## Sr4Sm4Ga3AlO16 (P-1)
ML-r2SCAN+SOC results
VB spin splitting: 0.00 meV

## CsScO₂ (P6₃/mmc)
ML-r2SCAN+SOC results
VB spin splitting: 0.00 meV

## C₈H₁₂F₆N₄O₆S₂Co (P1̄)
ML-r2SCAN+SOC results
VB spin splitting: 0.00 meV

## K3OCl (Pm-3m)
ML-r2SCAN+SOC results
VB spin splitting: 0.00 meV

## BiAuS₂ (Pm)
ML-r2SCAN+SOC results
VB spin splitting: 36.36 meV

## Cs₂MgBr₄ (Pnma)
ML-r2SCAN+SOC results
VB spin splitting: 0.00 meV

## SrBePH (R3̄m)
ML-r2SCAN+SOC results
VB spin splitting: 0.00 meV

## Li₂KI₃ (Cc)
ML-r2SCAN+SOC results
VB spin splitting: 0.08 meV

## Pb₂CdCrO₆ (P1̄)
ML-r2SCAN+SOC results
VB spin splitting: 0.00 meV

## SrCa₂TaInN₈ (P1̄)
ML-r2SCAN+SOC results
VB spin splitting: 0.00 meV

## C₈H₁₀O₈V₂Co (P2₁/c)
ML-r2SCAN+SOC results
VB spin splitting: 0.00 meV

## C₄H₅N₃S (P1̄)
ML-r2SCAN+SOC results
VB spin splitting: 0.00 meV

## BaSn₂Ge₃As₆ (P4₂mc)
ML-r2SCAN+SOC results
VB spin splitting: 2.46 meV

## Li2TaOF5 (Cm)
ML-r2SCAN+SOC results
VB spin splitting: 1.56 meV

## GeClF (P21/m)
ML-r2SCAN+SOC results
VB spin splitting: 0.00 meV

## AuNbS₂ (P6₃/mmc)
ML-r2SCAN+SOC results
VB spin splitting: 0.00 meV

## MgZn₂CuO₄ (Cmce)
ML-r2SCAN+SOC results
VB spin splitting: 0.00 meV

## LaWN₃ (lanthanum tungsten nitride) (C2/m)
ML-r2SCAN+SOC results
VB spin splitting: 0.00 meV

## SbH₂TeF₅ (P2₁)
ML-r2SCAN+SOC results
VB spin splitting: 2.82 meV

## Ba₂Hf₃Se₈ (C2/m)
ML-r2SCAN+SOC results
VB spin splitting: 0.00 meV

## ScWN₃ (R3c)
ML-r2SCAN+SOC results
VB spin splitting: 25.42 meV

## Li₂CdPbBr₆ (R3)
ML-r2SCAN+SOC results
VB spin splitting: 37.05 meV

## C10H18N2O3 (P21)
ML-r2SCAN+SOC results
VB spin splitting: 0.01 meV

## Cs₃Ba₃SbAsP (P2₁/c)
ML-r2SCAN+SOC results
VB spin splitting: 0.00 meV

## CaLaNbTe₃O₁₃ (P1)
ML-r2SCAN+SOC results
VB spin splitting: 4.47 meV

## TiOSe (P213)
ML-r2SCAN+SOC results
VB spin splitting: 0.70 meV

## Sr4PbPuO8 (Pbam)
ML-r2SCAN+SOC results
VB spin splitting: 0.00 meV

## Pd(AlF4)F (C2/c)
ML-r2SCAN+SOC results
VB spin splitting: 0.00 meV

## Rb₂BePb₂S₄ (C2/m)
ML-r2SCAN+SOC results
VB spin splitting: 0.00 meV

## C₁₈H₁₂Br₂Se₄ (P2₁/c)
ML-r2SCAN+SOC results
VB spin splitting: 0.00 meV

## Rb₃TlLa₂Te₆ (C2/m)
ML-r2SCAN+SOC results
VB spin splitting: 0.00 meV

## RbLuSnTe₃ (Ibca)
ML-r2SCAN+SOC results
VB spin splitting: 0.00 meV